Machine-learning estimates, not calculations

Compound & Method & Remark & Work of separation [J/m²] \\
\hline
Fm-3m ScSb(100) on I4/mmm CaO2(001) & ML-predicted r²SCAN+rVV10 & this method failed a lab check: work of separation & 1.53 \\
rhombohedral Al₂O₃ (0001) deposited on orthorhombic PbBr₂ (001) & ML-predicted r²SCAN+rVV10 & - & 0.89 \\
antiperovskite Na₃OCl (110) deposited on tetragonal CuGaS₂ (110) & ML-predicted r²SCAN+rVV10 & - & 0.35 \\
cubic ScPd₃ (110) deposited on α-W (110) & ML-predicted r²SCAN+rVV10 & - & 4.43 \\
tetragonal Ti₄O₅ (001) deposited on matlockite-type PbBrF (001) & ML-predicted r²SCAN+rVV10 & this method failed a lab check: work of separation & 0.71 \\
P42/mnm GeO2(100) on I41/amd ZrSiO4(100) & ML-predicted r²SCAN+rVV10 & - & 0.6 \\
monoclinic LuNbO₄ (110) deposited on trigonal MgBe₂N₂ (0001) & ML-predicted r²SCAN+rVV10 & - & 1 \\
CsCl-type SmRh (111) deposited on cubic Rb₂O (111) & ML-predicted r²SCAN+rVV10 & this method failed a lab check: work of separation & 1.52 \\
monoclinic NbSe₃ (001) deposited on cubic FeNi₃ (100) & ML-predicted r²SCAN+rVV10 & - & 2.63 \\
Pm-3m LaZn(100) on Immm LiC(011) & ML-predicted r²SCAN+rVV10 & this method failed a lab check: work of separation & 1.12 \\
CsCl-type PrHg (111) deposited on α-Ta (100) & ML-predicted r²SCAN+rVV10 & - & 2.56 \\
hexagonal Cd (0001) deposited on rhombohedral Ni₃S₂ (101̄1) & ML-predicted r²SCAN+rVV10 & - & 0.97 \\